P₂MoLaO₆ (space group No. 1) | ML-HSE06 | electronic polarisability: 16.9 Å³ per formula unit
In₃IrO₇ (space group No. 20) | ML-HSE06 | electronic polarisability: 20.6 Å³ per formula unit
Ni₂ScNbO₆ (space group No. 14) | ML-r2SCAN+U and HSE06 | electronic polarisability: 14.5 Å³ per formula unit
BiTiAsS6 (space group C2) | ML-r2SCAN+U and HSE06 | electronic polarisability: 35.7 Å³ per formula unit
Sr₂Ge₂As₃P (space group No. 5) | ML-r2SCAN | electronic polarisability: 37.4 Å³ per formula unit
BaCuCO₄ (space group No. 173) | ML-r2SCAN | electronic polarisability: 10.2 Å³ per formula unit
rhombohedral PrOF | ML-HSE06 | electronic polarisability: 4.79 Å³ per formula unit
Ca₃InRhO₆ (space group No. 167) | ML-r2SCAN | electronic polarisability: 17.4 Å³ per formula unit
Rb₃MnF₇ (space group No. 127) | ML-r2SCAN+U and HSE06 | electronic polarisability: 12.7 Å³ per formula unit
Ba₃HfMo₂O₉ (space group No. 9) | ML-r2SCAN+U and PBEsol+U | electronic polarisability: 34.6 Å³ per formula unit
Ag₂HgGeS₄ (space group No. 31) | ML-HSE06 | electronic polarisability: 29.0 Å³ per formula unit
Zr(TeO₃)₂ (space group No. 14) | ML-r2SCAN | electronic polarisability: 17.9 Å³ per formula unit
Be₉C₃N₂ (space group No. 71) | ML-HSE06 | electronic polarisability: 13.8 Å³ per formula unit
BaCa3S4 (space group Cmmm) | ML-HSE06 | electronic polarisability: 25.9 Å³ per formula unit
CaPr₂ZnO₅ (space group No. 140) | ML-HSE06 | electronic polarisability: 14.9 Å³ per formula unit
Be2ZrSiN4 (space group I-4) | ML-HSE06 | electronic polarisability: 11.1 Å³ per formula unit
Ba₇Mo(AlO₃)₆ (space group No. 148) | ML-r2SCAN+U and HSE06 | electronic polarisability: 48.3 Å³ per formula unit
NaMnAsO₄ (space group No. 62) | ML-HSE06 | electronic polarisability: 8.4 Å³ per formula unit
Sr₃CaMoWO₈ (space group No. 111) | ML-r2SCAN+U and HSE06 | electronic polarisability: 24.4 Å³ per formula unit
Na₂SnSiTe₄ (space group No. 31) | ML-HSE06 | electronic polarisability: 42.6 Å³ per formula unit
Cu₂Mg(NbO₄)₂ (space group No. 1) | ML-r2SCAN and HSE06 | electronic polarisability: 19.1 Å³ per formula unit
HfPbO₄ (space group No. 88) | ML-HSE06 | electronic polarisability: 10.5 Å³ per formula unit
Mg₄Al₆O₁₃ (space group No. 217) | ML-HSE06 | electronic polarisability: 23.7 Å³ per formula unit
CaVGaCuO₆ (space group No. 2) | ML-r2SCAN | electronic polarisability: 14.8 Å³ per formula unit